Learned estimates of DFT results for possibly hypothetical materials (not calculations)

[ML-r2SCAN+rVV10] H17C25Br2N3O8 [I4mm]: energy separation to the next conduction band = 0.02 eV
[ML-r2SCAN] Th2N2Se [P-3m1, #164]: energy separation to the next conduction band = 1.82 eV
[ML-r2SCAN] Ba3NbF10 [Cmcm, #63]: energy separation to the next conduction band = 0.01 eV
[ML-r2SCAN+rVV10] C28H38F2Cu2N2P2PtS2 [P-1, #2]: energy separation to the next conduction band = 0.18 eV
[ML-r2SCAN+rVV10] BaLaAs2Se6 [P2_1/c, #14]: energy separation to the next conduction band = 0.01 eV
[ML-r2SCAN] Ca3Mg2Cu2P4 [P-3m1, #164]: energy separation to the next conduction band = 0.10 eV
[ML-r2SCAN] NaTm(CrO4)2 [P-1, #2]: energy separation to the next conduction band = 0.07 eV
[ML-r2SCAN+rVV10] Ta3SeBr7 [P3m1, #156]: energy separation to the next conduction band = 0.82 eV
[ML-r2SCAN+rVV10] C18H15AlF3P [P-1, #2]: energy separation to the next conduction band = 0.06 eV
[ML-r2SCAN+rVV10] CaGa2Br8 [C2/m, #12]: energy separation to the next conduction band = 0.70 eV
[ML-r2SCAN+rVV10] Lu2CI2 [P-3m1, #164]: energy separation to the next conduction band = 3.27 eV
[ML-r2SCAN+rVV10] Sn13K12S2 [P2_12_12, #18]: energy separation to the next conduction band = 0.00 eV
[ML-r2SCAN+rVV10] Cs2TlInBr6 [R3, #146]: energy separation to the next conduction band = 2.55 eV
[ML-r2SCAN] ZrTeO4 [Pnna, #52]: energy separation to the next conduction band = 0.04 eV
[ML-r2SCAN+rVV10] C7H9Cl2InB [C2/m, #12]: energy separation to the next conduction band = 0.14 eV
[ML-r2SCAN] Zn2SiGeC2O2 [R3, #146]: energy separation to the next conduction band = 1.76 eV